In place of calculations or measurements, all entries below give a machine-learned model's estimate of what the named method would yield. Some random noise has been added.

For an interstitial boron atom adjacent to an interstitial chromium atom in cassiterite (stannic oxide), the binding energy E_b (positive if bound) for neutral pair from neutral constituents at the ML-estimated HSE06 level of theory is -0.73 eV.
For substitutional vanadium on the Al site complexed with substitutional vanadium on the Al site in theta-alumina, the binding energy Eb (positive means attraction) for neutral pair from neutral constituents at the ML-estimated HSE06 level of theory is 2.0 eV.
Our ML-estimated HSE06 estimate of the E_b (> 0 is attractive) for neutral pair from neutral constituents for a Sb-for-La substitution next to a S-for-O substitution in rhombohedral perovskite lanthanum aluminate is about 0.2 eV.
With the ML-estimated HSE06 functional, the complex binding energy (isolated defects minus complex) for neutral pair from neutral constituents for interstitial Co next to interstitial Ta in theta-Al2O3 (C2/m) works out to about 2.2 eV.
Turning to the Ca(Al)–Sc(i) pair in wurtzite AlN (No. 186), the ML-estimated HSE06 complex binding energy (> 0 is attractive) for neutral pair from neutral constituents amounts to 5.15 eV.
Property: binding energy (positive if they attract) (between neutral defects); system: Sr at the Cu position neighboring W at the Cu position (Sr_Cu–W_Cu) in cubic cuprous oxide (Pn3̄m); ML-estimated HSE06 value: 0.8 eV.
Result for Si_O–Cu_Hf in ordered Hf₀.₅Zr₀.₅O₂ (Pc, monoclinic, ordered alloy phase), ML-estimated HSE06 level, binding energy (positive if they attract) (between neutral defects): 4.8 eV.
